## single-layer WS2 on an Y(10-10) electrode
ML-r2SCAN+rVV10 results
energy per unit area to separate the interface into unrelaxed slabs: 1.78 J/m²

## (11-20)-oriented rhombohedral CdTiO3 surface [R3c, No. 161]
ML-r2SCAN results
surface energy: 1.21 J/m²

## Y2MnFeSi2C [Cm]
ML-r2SCAN results
plasma frequency: 1.79 eV

## Ta3Tl on amorphous SiO2
ML-r2SCAN results
remark: a learned potential made the glass; this method failed a lab check
Φm,eff: 4.07 eV